Approximate values from a learned model for possibly hypothetical materials (not first-principles results).

[ML-r2SCAN with hybrid band edges] amorphous Ta0.9La0.1S2.4 on a GaN substrate (remark: a learned potential made the glass; this method failed a lab check): electron barrier height = 0.87 eV
[ML-r2SCAN] Ni in Ir at 550 K: intergranular segregation free energy = -0.22 eV
[ML-r2SCAN] MgW on amorphous Al2O3 with 7 O/nm² between them (remark: a learned potential made the glass; this method failed a lab check): metal gate effective work function = 3.40 eV
[ML-r2SCAN] Zr2AlZnBiPd in P-1 (remark: without LO-TO splitting): highest optical phonon frequency at Γ = 314 cm-1
[ML-r2SCAN+rVV10] α-MoGe2(100) with a monoclinic ZrTe3(001) overlayer (remark: this method failed a lab check): work of interfacial separation = 0.96 J/m2
[ML-r2SCAN] Ba2YbB3SeO3 in P-1, No. 2: mean κ_lat at 300 K with no phonon–isotope scattering (r2SCAN phonon BTE) = 1.99 W/m·K
[ML-r2SCAN] Ca2MgPd4Al in P4/mmm, No. 123: plasma frequency ωp = 5.62 eV
[an ML model of a dielectric-dependent hybrid + SOC] LaScO3/KTaO3 heterostructure grown on Ba0.5Ca0.5HfO3(001) (remark: this method failed a lab check): CBM of KTaO3 relative to LaScO3 = -2.43 eV
[ML-r2SCAN+rVV10 with HSE06 band edges] orthorhombic Sn2S3(001) covered by orthorhombic MoO3(100): VBM of MoO3 relative to Sn2S3 = -2.65 eV
[ML-r2SCAN with hybrid band edges] amorphous Si0.4Ge0.6O2 on a GaN substrate (remark: a learned potential made the glass; this method failed a lab check): electron barrier height = 1.85 eV
[ML-r2SCAN+rVV10] K4PbI6 in R-3c, No. 167: me* = 1.09 mₑ
[ML-r2SCAN] amorphous Ta24.63Si2.93Ti1.17Al0.59O70.67 (remark: a learned potential made the glass): static relative permittivity = 16.4
[ML-r2SCAN] RbF in P63/mmc, No. 194: formation energy per atom = -2.86 eV per atom
[ML-r2SCAN with HSE06 band edges] LaH2 on β-Ga2O3(001) (remark: this method failed a lab check): Schottky barrier to the conduction band = -0.12 eV
[ML-r2SCAN with hybrid band edges] amorphous Ga0.6Si0.4O1.24P0.31 on monolayer MoSe2 (remark: a learned potential made the glass; this method failed a lab check): electron barrier height = 1.07 eV
[ML-r2SCAN+rVV10] LaSb3S6 in P21/m (remark: without LO-TO splitting): highest optical phonon frequency at Γ = 338 cm-1
[ML-r2SCAN+U] Bi4Nb2O11 in P-1, No. 2: hole effective mass = 4.6 mₑ
[ML-HSE06] GaAl3N4 in Cm, Sn on Ga's site (remark: further charges may be stable): (+/0) CTL above the VBM = 4.34 eV
[ML-r2SCAN] RuIr6Cu in P4/mmm: formation energy per atom = 0.04 eV per atom
[ML-r2SCAN] PdAl2O4 in Cmmm: hole effective mass = 1.53 mₑ
[ML-r2SCAN] YPd2Au6 in C2/m, No. 12, (11-2) surface: work function = 4.60 eV
[ML-r2SCAN with hybrid band edges] amorphous Hf0.1Ti0.9O2 on a GaN substrate (remark: a learned potential made the glass; this method failed a lab check): electron barrier height = 0.65 eV
[ML-HSE06] Mg2CdSe3 in Cc, No. 9, vacant cadmium site (VCd) (remark: further charges may be stable): (0/-) CTL above the VBM = 1.20 eV
[ML-r2SCAN+rVV10] Al(110)/HfSe2 monolayer: unrelaxed W_sep = 0.64 J/m2
[ML-r2SCAN+U] CsCrP2O7 in P21/c, No. 14, (100) surface, from the bulk band edges: ionization potential (IP) = 6.83 eV
[ML-r2SCAN] RaSn26Se27 in Fm-3m, (100) surface: ionization potential (IP) = 4.26 eV
[ML-r2SCAN+rVV10] Sr4Ca2Ti3Pt3O18 in P-1, No. 2: elastic shear modulus = 90 GPa
[ML-r2SCAN with HSE06 band edges] ZrIr2/AlAs(001) Schottky contact (remark: this method failed a lab check): Schottky barrier to the conduction band = 0.71 eV
[ML-r2SCAN] Mg2InGa4 in I422, No. 97: formation energy per atom = -0.04 eV per atom
[ML-r2SCAN+rVV10 with HSE06 band edges] orthorhombic YCuS2(100) covered by xenotime TbPO4(110) (remark: 4f levels left out): VBM of TbPO4 relative to YCuS2 = -3.34 eV
[ML-r2SCAN] Ca(OH)F in P212121, No. 19: me* = 0.54 mₑ
[ML-r2SCAN] WCoPt14 in Pmn21, No. 31, (010) surface: work function = 5.44 eV